According to ML-r2SCAN+rVV10, SrZn15S16 (space group P21) has a predicted dE_g/d ln V of -3.71 eV.

According to ML-DFT-r2SCAN, TiRh6Ga (space group P2/c) has a reflectivity at 550 nm of 67.4 %.

At the ML-r2SCAN+rVV10 level, Au2TlPTe4 (space group P1) shows a predicted dE_g/d ln V of 4.66 eV.

At the ML-r2SCAN+rVV10 level, YThSb2 (space group I41/amd) shows a cohesive energy of 5.33 eV per atom.

According to ML-DFT-r2SCAN, SrCaPa2Fe2O10 (space group P3) has a largest local moment of 3.9 Bohr magnetons.

According to ML-DFT-r2SCAN, monoclinic InPO4·2H2O has a lattice vibrational free energy at 600 K of 79 meV atom⁻¹.

According to ML-DFT-r2SCAN, Cd(AsF6)F (space group P-1) has a Poisson ratio (ν) of 0.276.

According to ML-r2SCAN+U and HSE06, lithium titanium pyrophosphate (LiTiP2O7) (space group P21) has a maximum longitudinal piezoelectric modulus e of 0.26 C/m2.

According to ML-r2SCAN with HSE06 band edges, sulfur at the fluorine position in SrZnF4 (space group I41/a) (remark: further charges may be stable) has an E_CBM - E(0/-1) of 3.82 eV.

At the ML-DFT-HSE06 level, Zn5OS4 (space group R-3m) shows a predicted band gap including spin-orbit coupling of 2.03 eV.

At the ML-DFT-r2SCAN level, Y4GaCMg (space group Cmcm) shows a min. plasma freq. of 1.39 eV.

According to ML-DFT-r2SCAN, AcZrCu2 (space group P4/mmm) has an absorptive part of the interband relative permittivity at 1.5 eV of 18.0.

According to ML-DFT-r2SCAN, V2MoPt (space group P4/mmm) has a bare conduction-electron plasma energy E_p of 4.37 eV.

According to ML-r2SCAN+rVV10, Mn6GeTe9I2 (space group P-3m1) has a cohesive energy of 3.21 eV per atom.

According to ML-r2SCAN+rVV10, the Re(0001)/LaAlO3(10−10) interface has a film–substrate separation of 1.70 Å.

At the ML-DFT-r2SCAN level, Li2YSn4Ge4 (space group Immm) shows a C44 of 23.0 GPa.

At the ML-DFT-HSE06 level, CH4FeCl3 (space group P1) shows an index of refraction of 1.67.

According to ML-r2SCAN+rVV10 and r2SCAN, CsIn3Ag2Sn3Se12 (space group Imm2) has an electron Fröhlich parameter α_e of 0.77.

According to ML-DFT-r2SCAN, Ti2MnCo (space group P-3m1) has a largest local moment of 1.29 Bohr magnetons.

According to ML-DFT-r2SCAN, LaCd3GePd4Au2 (space group P63mc) has a C12 of 98 GPa.

According to ML-DFT-r2SCAN, BaRhVO6 (space group C2/m) has a m*_DOS,h of 5.9 m0.

At the ML-r2SCAN+rVV10 shifted to the HSE06 gap level, Fe2Co2TeSe3 (space group C2/c) shows a refractive index at a wavelength of 589 nm of 4.01.

According to ML-DFT-r2SCAN, VCoNiIr (space group Pmmm) has a reflectivity at 650 nm of 68.9 %.

At the ML-DFT-r2SCAN level, CsDy(SO4)2 (space group Pnna) shows a lattice vibrational free energy at 1000 K of -198 meV atom⁻¹.

According to ML-DFT-r2SCAN, Na3TlSi2Ag2O8 (space group Pmna) has an absolute infrared intensity of the most intense band of 1337 km/mol.

According to ML-DFT-r2SCAN, Hf3Zr2Cr10N15 (space group P-3m1) has a mean sound velocity v_m of 4.95 km s⁻¹.

According to ML-r2SCAN+rVV10, Li3BaIn9 (space group P4mm) has a cohesive energy of 2.70 eV per atom.

At the ML-r2SCAN + spin-orbit coupling level, Sc2TeO6 (space group Immm) shows a r2SCAN-calculated gap including spin-orbit effects of 3.04 eV.

According to ML-DFT-r2SCAN, ScTiIrGa (space group F-43m) has an imaginary part of the dielectric function at 633 nm of 13.4.

At the ML-DFT-r2SCAN level, BaTeO2(SeO4) (space group P1) shows a cohesive energy of 4.16 eV per atom.

According to ML-r2SCAN+rVV10, H2O (space group Pbcm) has a largest phonon frequency in the Brillouin zone of 3402 cm⁻¹.

According to ML-DFT-r2SCAN, W2Tc3Sn (space group P4/mmm) has a magnetic moment of 0.000 μB/atom.